(MgO)0.638(Y2O3)0.227(SiO2)0.135 glass / an ML model of a learned potential / density 3.95 g/cm³
monoclinic NaTlO2 [C2/m] / ML-r²SCAN+U / electronic permittivity 4.61
amorphous In78Ga10Ta8Al4 oxide / ML-r²SCAN+rVV10 (remark: a learned potential made the glass) / density 6.80 g/cm³
SiGe (Ge fraction 0.40625)/Ge on GaAs(001) / ML-HSE06 + SOC (remark: this method failed a lab check) / electron barrier from the first layer into the second 0.37 eV
rhombohedral ordered MgSe0.8S0.2 [R3m], (11-20)-oriented surface / ML-r2SCAN / ionization potential 6.41 eV
tetragonal PtCd2 [P4/mmm], (110)-oriented surface / ML-r2SCAN / work function 4.08 eV
hexagonal NbCGe [P63/mmc], (11-24)-oriented surface / ML-r2SCAN / work function 4.22 eV
Sr3WO6 [P1] / ML-r²SCAN+U and HSE06 / electronic permittivity 3.65